These calculated values have been blurred a little, so none is exact

m-ZrO2, Nb on Zr's site next to Y on Zr's site / approximate HSE06 / transition level below conduction band (-1/-2) 0.73 eV
wurtzite GaN, nearest-neighbor pair of a S_N substitution and As on the N site / approximate HSE06 / depth of the +2/+1 level below the CBM 2.8 eV